# Estimates from a network trained on simulations for materials that may not exist

[ML-r2SCAN meta-GGA] Pd7AuAl2Ni2 (C2/m): CIELAB lightness L* = 83
[ML-r2SCAN meta-GGA] ScAgBaS3 (C2/c): vibrational free energy F_vib at T = 200 K = 4 meV per atom
[ML-r2SCAN+rVV10] In4SbSe3 (I4/mmm): percentage of solar radiation absorbed by an opaque slab = 44 %
[ML-r2SCAN meta-GGA] Fe3YB4 (Pmn2_1): formation energy per atom including spin-orbit coupling = -0.3 eV per atom
[ML-r2SCAN meta-GGA] GaLa3 (Immm): imaginary part of the interband dielectric function at 0.5 eV = 77
[ML-r2SCAN meta-GGA] Ag4Mg5In (C2/m): transverse acoustic velocity = 2.1 km/s
[ML-r2SCAN meta-GGA] Cd2TlF5 (Cmcm), T = 300 K: frequency at 90% cumulative lattice thermal conductivity = 243 cm^-1
[ML-r2SCAN with spin–orbit coupling] Mg2Cs3N7O21 (P-1): SOC-induced valence-band spin splitting = 0.0 meV
[ML-r2SCAN meta-GGA] NaZnSiO4H (P2_12_12_1): ΔE to next CB = 1.7 eV
[ML-r2SCAN meta-GGA] V8Ti12As5Se25 (Cm): visible light transmission (VLT) through a 10 nm film = 40 %
[ML-r2SCAN meta-GGA] amorphous Zr63B14Si8P15 (remark: a learned potential made the glass): CN_avg = 11
[ML-r2SCAN+rVV10] P-3m1 Ag2F(01-11) on F-43m GaAs(110): interface dipole = -0.1 eV
[ML-r2SCAN meta-GGA] Ba2Sb3VSn4 (P-4m2): spectral width of the hyperbolic regime = 0.15 eV
[ML-r2SCAN meta-GGA] Cs2Zn(N3)4 (Pca21): Debye temperature = 182 K
[ML-r2SCAN shifted to the HSE06 gap] SnPbO2F4 (P-1): optical anisotropy Δn (589 nm) = 0.13
[ML-r2SCAN meta-GGA] Ti25Si8Ni12B6 (I4/m): percentage of solar radiation absorbed by an opaque slab = 43 %